Surrogate-model predictions

[ML-estimated hybrid DFT (HSE06)] α-Al2O3 in R-3c, Li on Al's site next to Si on Al's site: E_bind ((Li(Al)-Si(Al))^{2+} from Li(Al)^{+} + Si(Al)^{+}, isolated defects minus complex) = 0.09 eV
[ML-predicted hybrid DFT (HSE06)] monoclinic HfO2 in P21/c, In atom occupying a Hf lattice site next to a Fe interstitial (In(Hf)–Fe(i)) (remark: shallow levels aren't counted): trap level E_t − E_v (2-/3-) = 5.5 eV
[ML-hybrid DFT (HSE06)] 3C-SiC in F-43m, Bi on Si's site next to interstitial H (remark: shallow levels aren't counted): trap level E_t − E_v (2+/0) = 1.17 eV